Surrogate-model predictions

- Pm3̄m BaMoO₃ (100)/P6̄m2 ZrTe (112̄0) interface: estimated r2SCAN+rVV10 work of separation 1.65 J/m²
- Pm-3m YZn(100) on R-3c InF3(11-20): estimated r2SCAN+rVV10 (remark: this method failed a lab check: work of separation) work of separation 3.66 J/m²
- P6₃/mmc Zr₂InN (0001)/Fd3̄m CoAl₂O₄ (111) interface: estimated r2SCAN+rVV10 (remark: this method failed a lab check: work of separation) work of separation 2.45 J/m²
- R-3c IrF3(01-12) on Cm ScAl3N4(010) [wurtzite (11-20)]: estimated r2SCAN+rVV10 work of separation 2.69 J/m²